These calculated values have been blurred a little, so none is exact

According to approximate HSE06, a nearest-neighbor pair of a N interstitial and substitutional S on the O sublattice in monoclinic HfO2 (remark: S_O–N_i(+8) may not be converged; S_O–N_i can rearrange into a lower defect; S_O(+8) may not be converged; N_i can rearrange into a lower defect; a level of S_O–N_i may be missing) has a binding energy when E_F lies at the host's own trapped hole's level of -3.4 eV.